Estimates, from a fitted model

# ML-estimated Debye temperature [K]; ML-estimated temperature of fusion [K]; ML-estimated bulk modulus [GPa]; ML-estimated thermal conductivity κ [W/m·K]; ML-estimated average volume per atom [Å^3]
CuHf2O3 = 390, 2100, 200, 8, 12.0
Cr2P2Sr (I4/mmm, no. 139) = 340, 1700, 71, 18, 18.1
NbBaSb = 190, 1700, 48.4, 1.9, 30
Co0.95P0.05 = 430, 1600, 185, 39, 11.2
SrLaAsO = 280, 2000, 65, 2.5, 24
BaCu3Ru4O12 = 470, 1500, 218, 5.3, 10.7
C4N4PdRb2 = 160, 570, 14.4, 1.7, 22
Pb0.7Ge0.3Se0.55Fe0.45 = 180, 910, 54, 0.75, 23
ErLiGe = 340, 1700, 68, 2.8, 19.6
Tb(AgTe)3 = 160, 1200, 44.3, 0.42, 27
As2Sr = 240, 1300, 41.6, 1.2, 26
Na1.45Al0.98Si0.55Ga0.014 = 350, 890, 33.6, 1.9, 24
Sr2Co2CuAs2O2 = 270, 1500, 80, 3.4, 16.2
NdCu2As2 = 280, 1500, 86, 12, 18.1
In2LiRh = 270, 1400, 105, 60, 16.6
Ca0.26Sr0.74Pd3P = 230, 1500, 111, 16, 17.5
As2CoNaYb = 210, 1300, 48.0, 2.7, 20
AlSb0.72Si1.28 = 370, 1200, 70, 22, 24
MnSiP = 640, 1400, 132, 13, 13.5
Ge20LuTa2 = 330, 1000, 96, 10, 18.9
CuInMg2S4 = 310, 1400, 64, 3.4, 22
Ta0.97W0.03 = 260, 3200, 203, 47, 18.0
Co6Mo6N = 460, 1700, 306, 4.5, 12.4
CeCuGa (Pnma, no. 62) = 240, 1200, 67, 4.0, 20